Crystal & Method & Interface energy [J/m^2] \\
\hline
TiSb$_{2}$/4H-SiC (000$\bar{1}$) Schottky junction & ML-DFT (r2SCAN) & 1.73 \\
La$_{3}$Sn$_{7}$/InAs (110) Schottky junction & ML-DFT (r2SCAN) & -0.04 \\
Na/c-BN (110) Schottky junction & ML-DFT (r2SCAN) & 3.06 \\
ScGa$_{2}$/ZnTe (001) Schottky junction & ML-DFT (r2SCAN) & 0.29 \\
ZrN/ZnS (001) Schottky junction & ML-DFT (r2SCAN) & 0.67 \\
NiAs/N-terminated diamond (110) Schottky junction & ML-DFT (r2SCAN) & 5.07 \\
YAu/ZnS (001) Schottky junction & ML-DFT (r2SCAN) & -1.34 \\
ScIr$_{2}$/InP (110) Schottky junction & ML-DFT (r2SCAN) & 0.19 \\
Sr$_{5}$Ge$_{3}$/AlGaN$_{2}$ (0001) Schottky junction & ML-DFT (r2SCAN) & 1.09 \\
Cu/AlSb (001) Schottky junction & ML-DFT (r2SCAN) & 0.92 \\
YAu on Ga2AsP(110) & ML-DFT (r2SCAN) & -0.42 \\
Ni$_{2}$P/β-Ga$_{2}$O$_{3}$ (100) Schottky junction & ML-DFT (r2SCAN) & 1.52 \\
SrGe on GaN(0001) & ML-DFT (r2SCAN) & 1.27 \\
Ta$_{3}$Sn/O-terminated diamond (110) Schottky junction & ML-DFT (r2SCAN) & -3.17 \\
La/InAlP$_{2}$ (110) Schottky junction & ML-DFT (r2SCAN) & -3.16 \\
La$_{2}$Sn$_{5}$/AlGaN$_{2}$ (0001) Schottky junction & ML-DFT (r2SCAN) & 0.95 \\
Ti3Ga on ZnO(10-10) & ML-DFT (r2SCAN) & -3.61 \\
WB$_{2}$/ZnTe (001) Schottky junction & ML-DFT (r2SCAN) & 1.88 \\
PtGa$_{2}$/InAlP$_{2}$ (001) Schottky junction & ML-DFT (r2SCAN) & 0.77 \\
IrGa on H-terminated diamond(110) & ML-DFT (r2SCAN) & 0.11 \\
Sc$_{3}$Si$_{5}$/O-terminated diamond (001) Schottky junction & ML-DFT (r2SCAN) & -3.91 \\
ScP on 3C-SiC(001) & ML-DFT (r2SCAN) & 2.31 \\
Ti$_{2}$Ga/SiGe (001) Schottky junction & ML-DFT (r2SCAN) & 0.39 \\
SrSi/AlN (10$\bar{1}$0) Schottky junction & ML-DFT (r2SCAN) & 1.66 \\
Ni$_{2}$Ga$_{3}$/InAs (001) Schottky junction & ML-DFT (r2SCAN) & 1.07 \\
IrSi/Ge (111) Schottky junction & ML-DFT (r2SCAN) & 0.99 \\
Ag/4H-SiC (000$\bar{1}$) Schottky junction & ML-DFT (r2SCAN) & 2.08 \\
ReO$_{3}$/β-Ga$_{2}$O$_{3}$ (001) Schottky junction & ML-DFT (r2SCAN) & 1.08 \\
LaC$_{2}$/BeTe (110) Schottky junction & ML-DFT (r2SCAN) & -0.63 \\
La$_{3}$Sn$_{7}$/AlAs (001) Schottky junction & ML-DFT (r2SCAN) & 0.08 \\
PdCu on CdSe(000-1) & ML-DFT (r2SCAN) & 0.61 \\
Os/InGaAs$_{2}$ (001) Schottky junction & ML-DFT (r2SCAN) & 1.84 \\